Predictions of a model fitted to DFT for materials that may not exist:

Formula & Symmetry & Functional & Plasmonic quality −ε1/ε2 at 633 nm \\
\hline
Pd2BiSnIn3Y15Ba & #139 & ML-DFT (r2SCAN) & 0.14 \\